Rough figures, taken from calculations and perturbed at random

Q: What does approximate HSE06 hybrid DFT give for P on N's site next to interstitial F in wurtzite GaN (P63mc)?
A: The E_CBM - E(+3/+1) is 2.44 eV.

Task: estimate the approximate HSE06 hybrid DFT result for Cl on O's site next to Ge on Al's site in α-Al2O3 (R-3c).
Answer: E_CBM - E(0/−1) 1.13 eV

Q: What does approximate HSE06 hybrid DFT give for a complex of a Ca-on-Al substitution and a Ga-on-Al substitution in AlN?
A: The E_CBM - E(0/−1) is 4.73 eV.

Task: estimate the approximate HSE06 hybrid DFT result for a complex of a Mg-on-Hf substitution and a Si-on-Hf substitution in HfO4Zr (Pc) (ordered alloy) (remark: some electrons of Mg_Hf–Si_Hf(-4) may be the host's own; Mg_Hf–Si_Hf(-4) may not be converged).
Answer: E_CBM - E(−2/−4) 0.53 eV